Machine-learning estimates for materials that may not exist (not first-principles results)

[ML-r²SCAN+rVV10] triclinic C10H18O4Sn2 (space group P-1): electron band mass = 2.64 mₑ